Crystal & Functional & Remark & Conduction band offset E$_c$(second layer) − E$_c$(first layer) [eV] \\
\hline
Si/Si$_{1-x}$Ge$_x$ (x = 0.125) grown on Si$_{0.375}$Ge$_{0.625}$(001) & ML-HSE06 + spin-orbit coupling & this method failed a lab check & 0.10 \\
In$_{0.4375}$Al$_{0.5625}$As$_{0.25}$Sb$_{0.75}$/In$_x$Ga$_{1-x}$Sb (x = 0.25) grown on GaSb(001) & ML-HSE06 + spin-orbit coupling & this method failed a lab check & -0.32 \\
In$_{0.3125}$Ga$_{0.6875}$P$_{0.1875}$Sb$_{0.8125}$/Cd$_x$Mg$_{1-x}$Se (x = 0.6875) grown on MgSe$_{0.1875}$Te$_{0.8125}$(110) & ML-HSE06 + spin-orbit coupling & this method failed a lab check & 0.04 \\
GaSb/In0.5Ga0.5As0.5Sb0.5 on InP(001) & ML-HSE06 + spin-orbit coupling & this method failed a lab check & -0.58 \\
GaAs/Al$_x$Ga$_{1-x}$As (x = 0.8125) grown on ZnSe(001) & ML-HSE06 + spin-orbit coupling & this method failed a lab check & 0.18 \\
Si$_{1-x}$Ge$_x$ (x = 0.875)/Ge grown on Si$_{0.5}$Ge$_{0.5}$(001) & ML-HSE06 + spin-orbit coupling & this method failed a lab check & 0.02 \\
In$_x$Ga$_{1-x}$As (x = 0.875)/In$_{0.875}$Al$_{0.125}$As$_{0.75}$P$_{0.25}$ grown on AlAs$_{0.0625}$Sb$_{0.9375}$(001) & ML-HSE06 + spin-orbit coupling & this method failed a lab check & 0.28 \\
In$_x$Ga$_{1-x}$As (x = 0.3125)/In$_x$Al$_{1-x}$As (x = 0.125) grown on In$_{0.5625}$Al$_{0.4375}$P(001) & ML-HSE06 + spin-orbit coupling & this method failed a lab check & 0.54 \\
Hg$_x$Zn$_{1-x}$Se (x = 0.5)/In$_x$Ga$_{1-x}$As (x = 0.5625) grown on InP(001) & ML-HSE06 + spin-orbit coupling & this method failed a lab check & 0.23 \\
Pd/CdSe grown on InP(001) & ML-HSE06 + spin-orbit coupling & this method failed a lab check & -0.31 \\
InP/GaP$_{1-x}$Sb$_x$ (x = 0.875) grown on InP(001) & ML-HSE06 + spin-orbit coupling & this method failed a lab check & 0.51 \\
Al$_x$Ga$_{1-x}$P (x = 0.125)/In$_x$Ga$_{1-x}$P (x = 0.5) grown on GaAs(001) & ML-HSE06 + spin-orbit coupling & this method failed a lab check & 0.16 \\
Al$_x$Ga$_{1-x}$As (x = 0.6875)/ZnSe grown on ZnTe(001) & ML-HSE06 + spin-orbit coupling & this method failed a lab check & -0.20 \\
MgTe/Hg$_x$Mg$_{1-x}$Te (x = 0.5625) grown on CdTe(001) & ML-HSE06 + spin-orbit coupling & this method failed a lab check & -1.30 \\
Si0.28125Ge0.71875/Si0.34375Ge0.5625Sn0.09375 on Si0.59Ge0.41(001) & ML-HSE06 + spin-orbit coupling & this method failed a lab check & -0.08 \\
In$_x$Ga$_{1-x}$As (x = 0.5)/GaAs$_{1-x}$Sb$_x$ (x = 0.75) grown on In$_{0.625}$Al$_{0.375}$As(001) & ML-HSE06 + spin-orbit coupling & this method failed a lab check & 0.59 \\
Zn$_x$Cd$_{1-x}$Te (x = 0.0625)/Cd$_x$Mg$_{1-x}$Te (x = 0.375) grown on Cd$_{0.375}$Mg$_{0.625}$Te(001) & ML-HSE06 + spin-orbit coupling & this method failed a lab check & 0.56 \\
In$_{0.125}$Al$_{0.4375}$Ga$_{0.4375}$N/Al$_x$Ga$_{1-x}$N (x = 0.0625) grown on GaN(0001) & ML-HSE06 + spin-orbit coupling & this method failed a lab check & -0.04 \\
Ge$_{1-x}$Sn$_x$ (x = 0.125)/Si$_{1-x}$Ge$_x$ (x = 0.8125) grown on Si$_{0.25}$Ge$_{0.75}$(001) & ML-HSE06 + spin-orbit coupling & this method failed a lab check & 0.12 \\
Zn0.3125Mg0.6875S0.0625Se0.9375/Zn0.3125Cd0.375Mg0.3125S0.6875Se0.3125 on InP(001) & ML-HSE06 + spin-orbit coupling & this method failed a lab check & -0.44 \\
In0.6875Ga0.3125P/AlAs0.1875P0.8125 on In0.75Ga0.25As(001) & ML-HSE06 + spin-orbit coupling & this method failed a lab check & 0.00 \\
Si$_{1-x}$Ge$_x$ (x = 0.40625)/In$_x$Al$_{1-x}$As (x = 0.6875) grown on Ge(110) & ML-HSE06 + spin-orbit coupling & this method failed a lab check & 0.00 \\
In0.75Al0.25P/In0.3125Ga0.6875As on Al0.4375Ga0.5625As(001) & ML-HSE06 + spin-orbit coupling & this method failed a lab check & -0.51 \\
In$_{0.6875}$Ga$_{0.3125}$As$_{0.5625}$P$_{0.4375}$/InAs$_{1-x}$P$_x$ (x = 0.9375) grown on InP(001) & ML-HSE06 + spin-orbit coupling & this method failed a lab check & 0.17 \\